Compound & Symmetry & Functional & max. thickness-shear k² [%] \\
\hline
orthorhombic Ho3BO6 & Cmc2_1, no. 36 & ML-DFT-r2SCAN & 2 \\
orthorhombic barium silver lead sulfide BaAg2PbS4 & I222, no. 23 & ML-DFT-r2SCAN & 1 \\
hexagonal Ca4Mn3O15Bi3C & P6_3, no. 173 & ML-r2SCAN+U and HSE06 & 1 \\
rhombohedral Bi2CaAs2O7 & R32, no. 155 & ML-DFT-r2SCAN & 4 \\
cubic cadmium beryllium telluride Cd3BeTe4 & P-43m, no. 215 & ML-r2SCAN+rVV10 and r2SCAN & 0 \\
orthorhombic tin selenide SnSe & Cmc2_1, no. 36 & ML-r2SCAN+rVV10 and r2SCAN & 25 \\
rhombohedral magnesium zinc titanium oxide MgZnTi2O6 & R3, no. 146 & ML-DFT-r2SCAN & 0 \\
MnSnWO6 & P321 & ML-r2SCAN+U and HSE06 & 1 \\
Ra3B6O11F2 & P21 & ML-DFT-r2SCAN & 1 \\
TlTbP2Se6 & P21 & ML-DFT-r2SCAN & 1 \\
tetragonal MgCdGe2N4 & I-4, no. 82 & ML-DFT-r2SCAN & 3 \\
orthorhombic CrNa3O3N & Pmn2_1, no. 31 & ML-DFT-r2SCAN & 15 \\
tetragonal Sc9Si18B2H2N35 & P4bm, no. 100 & ML-DFT-r2SCAN & 2 \\
C3H3FeAgO6 & P213 & ML-r2SCAN+U+rVV10 and HSE06 & 3 \\
CsCa(CO2)3 & R3 & ML-DFT-r2SCAN & 1 \\
orthorhombic Ag2BaSiS4 & I222, no. 23 & ML-DFT-r2SCAN & 0 \\
La2Ag2SeS3 & Cm & ML-DFT-r2SCAN & 1 \\
IrTaO4 & I41md & ML-DFT-r2SCAN & 3 \\
Al5B3C6 & Cm & ML-DFT-r2SCAN & 1 \\
Hg2Zn3S5 & C2 & ML-r2SCAN+rVV10 and r2SCAN & 4 \\
BaMnSi2TeO7 & P-421m & ML-r2SCAN+U and HSE06 & 2 \\
triclinic zirconium vanadium oxide Zr2V2O7 & P1, no. 1 & ML-r2SCAN+U and HSE06 & 3 \\
tetragonal magnesium mercury barium selenide MgHg2Ba2Se5 & I-4m2, no. 119 & ML-r2SCAN+rVV10 and r2SCAN & 3 \\
Na2STeO7 & Ama2 & ML-DFT-r2SCAN & 7 \\